A fitted model's guesses (not simulated directly):

When the InGaN (37.5% In)/InAlN (12.5% In) interface, (0001) orientation, at the in-plane lattice constant of GaN is calculated with ML-HSE06 with spin–orbit coupling, the estimated E$_g$(In$_{0.375}$Ga$_{0.625}$N) is 1.75 eV. We ran ML-HSE06 with spin–orbit coupling on the Al$_{0.25}$Ga$_{0.75}$As$_{0.6875}$P$_{0.3125}$/ZnMgSe (93.75% Zn) interface, (001) orientation, at the in-plane lattice constant of Si and found that its estimated E$_g$(Al$_{0.25}$Ga$_{0.75}$As$_{0.6875}$P$_{0.3125}$) is 1.63 eV. When the InAlAs (62.5% In)/InAlP (56.25% In) interface, (001) orientation, at the in-plane lattice constant of InP is calculated with ML-HSE06 with spin–orbit coupling, the estimated E$_g$(In$_{0.625}$Al$_{0.375}$As) is 1.14 eV. When Si0.21875Ge0.78125/Si0.5625Ge0.3125Sn0.125 on Si0.03125Ge0.96875(110) is calculated with ML-HSE06 with spin–orbit coupling, the estimated E$_g$(Si$_{0.21875}$Ge$_{0.78125}$) is 0.86 eV. When the Hg$_{0.125}$Cd$_{0.875}$S$_{0.25}$Se$_{0.75}$/InAlAs (56.25% In) interface, (001) orientation, at the in-plane lattice constant of InP is calculated with ML-HSE06 with spin–orbit coupling, the estimated E$_g$(Hg$_{0.125}$Cd$_{0.875}$S$_{0.25}$Se$_{0.75}$) is 1.20 eV. We ran ML-HSE06 with spin–orbit coupling on the GaAsSb (81.25% Sb)/AlAsSb (93.75% Sb) interface, (001) orientation, at the in-plane lattice constant of In$_{0.375}$Al$_{0.625}$As and found that its estimated E$_g$(GaAs$_{0.1875}$Sb$_{0.8125}$) is 0.66 eV. When the Al$_{0.875}$Ga$_{0.125}$As$_{0.4375}$P$_{0.5625}$/Al$_{0.8125}$Ga$_{0.1875}$As$_{0.75}$Sb$_{0.25}$ interface, (001) orientation, at the in-plane lattice constant of Al$_{0.5625}$Ga$_{0.4375}$P is calculated with ML-HSE06 with spin–orbit coupling, the estimated E$_g$(Al$_{0.875}$Ga$_{0.125}$As$_{0.4375}$P$_{0.5625}$) is 1.89 eV. When In0.25Ga0.75As0.125Sb0.875/AlSb on Al0.1875Ga0.8125Sb(001) is calculated with ML-HSE06 with spin–orbit coupling, the estimated E$_g$(In$_{0.25}$Ga$_{0.75}$As$_{0.125}$Sb$_{0.875}$) is 0.327 eV. When Al0.5Ga0.5As/MgS on GaAs0.125P0.875(001) is calculated with ML-HSE06 with spin–orbit coupling, the estimated E$_g$(Al$_{0.5}$Ga$_{0.5}$As) is 1.65 eV. When the In$_{0.5}$Ga$_{0.5}$As$_{0.9375}$Sb$_{0.0625}$/Zn$_{0.875}$Mg$_{0.125}$S$_{0.6875}$Te$_{0.3125}$ interface, (110) orientation, at the in-plane lattice constant of Hg$_{0.25}$Mg$_{0.75}$S is calculated with ML-HSE06 with spin–orbit coupling, the estimated E$_g$(In$_{0.5}$Ga$_{0.5}$As$_{0.9375}$Sb$_{0.0625}$) is 0.63 eV. When the AlGaP (56.25% Al)/AlP interface, (110) orientation, at the in-plane lattice constant of In$_{0.125}$Al$_{0.875}$As is calculated with ML-HSE06 with spin–orbit coupling, the estimated E$_g$(Al$_{0.5625}$Ga$_{0.4375}$P) is 1.72 eV. When the AlGaN (18.75% Al)/In$_{0.125}$Al$_{0.3125}$Ga$_{0.5625}$N interface, (0001) orientation, at the in-plane lattice constant of GaN is calculated with ML-HSE06 with spin–orbit coupling, the estimated E$_g$(Al$_{0.1875}$Ga$_{0.8125}$N) is 3.58 eV. We ran ML-HSE06 with spin–orbit coupling on the In$_{0.8125}$Al$_{0.1875}$As$_{0.375}$P$_{0.625}$/AlSb interface, (001) orientation, at the in-plane lattice constant of InP and found that its estimated E$_g$(In$_{0.8125}$Al$_{0.1875}$As$_{0.375}$P$_{0.625}$) is 1.35 eV. When the InGaSb (18.75% In)/GaAs interface, (001) orientation, at the in-plane lattice constant of InAs is calculated with ML-HSE06 with spin–orbit coupling, the estimated E$_g$(In$_{0.1875}$Ga$_{0.8125}$Sb) is 0.439 eV. When the CdSSe (75% Se)/InAlAs (31.25% In) interface, (001) orientation, at the in-plane lattice constant of In$_{0.25}$Ga$_{0.75}$As is calculated with ML-HSE06 with spin–orbit coupling, the estimated E$_g$(CdS$_{0.25}$Se$_{0.75}$) is 1.40 eV. When the ZnCdSe (68.75% Zn)/Al$_{0.25}$Ga$_{0.75}$As$_{0.8125}$Sb$_{0.1875}$ interface, (001) orientation, at the in-plane lattice constant of GaAs is calculated with ML-HSE06 with spin–orbit coupling, the estimated E$_g$(Zn$_{0.6875}$Cd$_{0.3125}$Se) is 1.87 eV. We ran ML-HSE06 with spin–orbit coupling on the AlGaN (62.5% Al)/MgZnO (37.5% Mg) interface, (0001) orientation, at the in-plane lattice constant of Al$_{0.5}$Ga$_{0.5}$N and found that its estimated E$_g$(Al$_{0.625}$Ga$_{0.375}$N) is 4.44 eV. When the HgCdS (43.75% Hg)/GaAlSb (93.75% Ga) interface, (110) orientation, at the in-plane lattice constant of InSb is calculated with ML-HSE06 with spin–orbit coupling, the estimated E$_g$(Hg$_{0.4375}$Cd$_{0.5625}$S) is 0.219 eV. We ran ML-HSE06 with spin–orbit coupling on Zn0.375Cd0.625S0.0625Se0.9375/InP on In0.625Al0.375As(001) and found that its estimated E$_g$(Zn$_{0.375}$Cd$_{0.625}$S$_{0.0625}$Se$_{0.9375}$) is 1.62 eV. When GaSb/In0.8125Ga0.1875As0.75P0.25 on AlSb(001) is calculated with ML-HSE06 with spin–orbit coupling, the estimated E$_g$(GaSb) is 0.466 eV. When the GaAs/CdMgS (56.25% Cd) interface, (001) orientation, at the in-plane lattice constant of InP is calculated with ML-HSE06 with spin–orbit coupling, the estimated E$_g$(GaAs) is 0.70 eV. When the InGaAs (37.5% In)/Al$_{0.25}$Ga$_{0.75}$As$_{0.6875}$Sb$_{0.3125}$ interface, (001) orientation, at the in-plane lattice constant of InP is calculated with ML-HSE06 with spin–orbit coupling, the estimated E$_g$(In$_{0.375}$Ga$_{0.625}$As) is 0.60 eV. We ran ML-HSE06 with spin–orbit coupling on the HgMgTe (25% Hg)/CdSeTe (50% Te) interface, (001) orientation, at the in-plane lattice constant of Zn$_{0.125}$Cd$_{0.875}$Te and found that its estimated E$_g$(Hg$_{0.25}$Mg$_{0.75}$Te) is 1.85 eV. When the GaAsSb (75% Sb)/InAlAs (81.25% In) interface, (001) orientation, at the in-plane lattice constant of GaAs is calculated with ML-HSE06 with spin–orbit coupling, the estimated E$_g$(GaAs$_{0.25}$Sb$_{0.75}$) is 0.60 eV.